{"formula": "amorphous Al32Se64Si4", "xc": "ML-r²SCAN with HSE06's shift", "remark": "a learned potential made the glass; this method failed a lab check", "estimated optical band gap (Tauc) [eV]": 2.36}